Surrogate-model predictions for materials that may not exist:

LaScZn$_2$ (Amm2) was studied in ML-r2SCAN, where its Poisson ratio equals 0.317.
La$_2$Cu$_3$Al$_5$ (P4mm) was studied in ML-r2SCAN, where its Poisson ratio equals 0.254.
Within ML-r2SCAN, Cu$_2$Au$_6$Al (Fmmm) is found to have a Poisson ratio of 0.425.
Cu$_2$Ir$_4$AgGa$_3$ (P-4m2) was studied in ML-r2SCAN, where its Poisson ratio equals 0.369.
Within ML-r2SCAN, Mg$_4$Cd$_2$SiSbSe$_8$ (Pmn2$_1$) is found to have a Poisson ratio of 0.359.
Within ML-r2SCAN, Ni$_3$Cu$_2$Sc$_4$ (C2/m) is found to have a Poisson ratio of 0.351.
Ba2La3Y5InTe4Pd3 (I4mm) was studied in ML-r2SCAN, where its Poisson ratio equals 0.292.
Ba$_3$Ag$_2$Ge$_2$ (C2/m) was studied in ML-r2SCAN, where its Poisson ratio equals 0.307.
Within ML-r2SCAN, MgV$_4$Se$_8$ (F-43m) is found to have a Poisson ratio of 0.285.
Within ML-r2SCAN, K$_3$SbO$_3$ (I-43m) is found to have a Poisson ratio of 0.263.
Within ML-r2SCAN+rVV10, Y$_2$Mg$_4$TeSe$_4$S$_2$ (I-42m) is found to have a Poisson ratio of 0.317.
Within ML-r2SCAN, SrF$_3$ (P2$_1$/m) is found to have a Poisson ratio of 0.321.
Within ML-r2SCAN, MgCo2Sn3 (Cmcm) is found to have a Poisson ratio of 0.256.
Ir$_4$NbSn$_3$ (Pmmm) was studied in ML-r2SCAN, where its Poisson ratio equals 0.352.
Within ML-r2SCAN, PtThTe (P4/nmm) is found to have a Poisson ratio of 0.350.
VZn$_2$P$_3$F$_{24}$ (C2) was studied in ML-r2SCAN+U+rVV10, where its Poisson ratio equals 0.280.